compound  symmetry  method  remark  result
Cr(110)/1L-MoS2 contact  -  ML-r2SCAN+rVV10 with HSE06 band edges  this method failed a lab check  electron Schottky barrier 0.85 eV
tetragonal Zn2Ta9Ti  P4/mmm  ML-r²SCAN  -  plasma energy ħω_p 3.90 eV
amorphous Hf0.8Zr0.2O1.22N0.52 on 4H-SiC  -  ML-r2SCAN with hybrid band edges  a learned potential made the glass; this method failed a lab check  CBO (Hf0.8Zr0.2O1.22N0.52 relative to 4H-SiC) 0.04 eV
tetragonal Cl4Ti15ReTe20  P4/m  ML-r²SCAN  -  rigidity modulus 22.0 GPa